Estimated by a model fitted to DFT

According to ML-estimated r²SCAN+rVV10, a film of C15 ScNi2(111) on trigonal SrZn2P2(0001) (remark: this method failed a lab check: work of separation) has an interfacial work of separation of 2.3 J/m2.